Estimates for ideal, clean interfaces

Within ML-r²SCAN+rVV10, rutile-type iridium oxide (110)/L12 TmIn<sub>3</sub>(100) is found to have a work of interfacial separation of 3.8 J/m^2.

lanthanum(111)/ilmenite-type magnesium titanate (0001) was studied in ML-r²SCAN+rVV10 (remark: this method failed a lab check: a work of adhesion's change between two substrates), where its work of separation (WoS) equals 1.4 J/m^2.

Within ML-r²SCAN+rVV10, lanthanum(001)/caesium chloride-type ruthenium monosilicide (110) (remark: this method has passed no lab check, and failed one on pairs that react) is found to have a work of separation (WoS) of 2.5 J/m^2.

Within ML-r²SCAN+rVV10, tetragonal silver gallium selenide (101)/trigonal tin diselenide (0001) is found to have a work of interfacial separation of 0.3 J/m^2.

Within ML-r²SCAN+rVV10, orthorhombic zirconium digermanide (010)/orthorhombic Cu<sub>2</sub>SnTe<sub>3</sub>(101) is found to have a work of interfacial separation of 1.5 J/m^2.

cubic lanthanum antimonide (100)/cubic YIr<sub>2</sub>(111) was studied in ML-r²SCAN+rVV10, where its work of interfacial separation equals 2.2 J/m^2.

cubic LaZn(110)/cubic indium phosphide (110) was studied in ML-r²SCAN+rVV10 (remark: this method failed a lab check: work of separation), where its work of interfacial separation equals 1.8 J/m^2.

Within ML-r²SCAN+rVV10, Pm-3m NbRh3(100) on I-4 Zr3Te(100) is found to have a work of interfacial separation of 4 J/m^2.

Within ML-r²SCAN+rVV10, hexagonal lithium arsenide (10-10)/rhombohedral KDyS<sub>2</sub>(10-14) is found to have a work of interfacial separation of 0.6 J/m^2.

orthorhombic Ba<sub>3</sub>P<sub>4</sub>(010)/trigonal calcium iodide (0001) was studied in ML-r²SCAN+rVV10, where its work of interfacial separation equals 0.2 J/m^2.

hexagonal ruthenium(0001)/α-Co<sub>2</sub>Si(001) was studied in ML-r²SCAN+rVV10, where its work of interfacial separation equals 4.8 J/m^2.

orthorhombic vanadium monoboride (111)/orthorhombic zirconium monosilicide (111) was studied in ML-r²SCAN+rVV10, where its work of interfacial separation equals 3.7 J/m^2.